hexagonal ZnO(0001)A contacted by body-centered cubic Na(110)
functional: ML-r2SCAN+rVV10 with HSE06 band edges
remark: this method failed a lab check
Schottky barrier height for electrons: -0.02 eV

UH₈C₆O₆ (#2)
functional: ML-PBE0
remark: without LO-TO splitting
maximum zone-center phonon frequency (no LO-TO splitting): 3243 1/cm

CaGe2Al (Cmcm)
functional: ML-r2SCAN
predicted band gap: 0.00 eV

Rb₄S₈ScTm₃ (#81)
functional: ML-r2SCAN
static relative permittivity: 12.2

amorphous Al63Bi23Ge14 oxide
functional: ML-r2SCAN
remark: a learned potential made the glass
static dielectric constant: 12.0

Sr2Ag2SeSF2 (P4mm), Ag migration by the vacancy mechanism, charge: 1, path: the easiest
functional: ML-HSE06 on a learned potential's paths
migration energy: 0.05 eV

Pd(001)/VSi₂(11−21) stack
functional: ML-r2SCAN+rVV10
remark: this method failed a lab check
ideal work of separation (W_sep): 4.40 J/m²

amorphous Al₂O₃–FeNb interface
functional: ML-r2SCAN
remark: a learned potential made the glass; this method failed a lab check
Φ_m,eff: 3.85 eV

amorphous SiO2/HfO2 with an oxide layer of 75% Y and 25% Ga
functional: ML-r2SCAN
remark: a learned potential made the glass; this method failed a lab check; the HfO2 is largely crystalline
shift in threshold voltage: -0.295 V

AuGa₃La₃(010) surface (#12)
functional: ML-r2SCAN
work function: 3.19 eV

hexagonal Si₃N₄(10-10) contacted by GdFeO3-type SrRuO₃(010)
functional: ML-r2SCAN+rVV10 with HSE06 band edges
remark: this method failed a lab check
Schottky barrier height for electrons: 4.21 eV

Nb4CoNi (P4/mcc)
functional: ML-PBEsol
predicted band gap: 0.00 eV

tetragonal ZnSnP₂(100)/orthorhombic Sr₃As₄(110) stack
functional: ML-r2SCAN+rVV10 with HSE06 band edges
valence band step from Sr₃As₄ to ZnSnP₂: -0.03 eV

film of MoAl₅ on 4H-SiC(000-1)
functional: ML-r2SCAN with HSE06 band edges
remark: this method failed a lab check
Schottky barrier height for electrons: 2.30 eV

LaGe on AlN(0001)
functional: ML-r2SCAN
interface energy: 1.69 J/m²

C₃SiTi₄ MAX phase(10-10) surface
functional: ML-r2SCAN
adsorption energy of CO calculated with the r²SCAN functional: -1.58 eV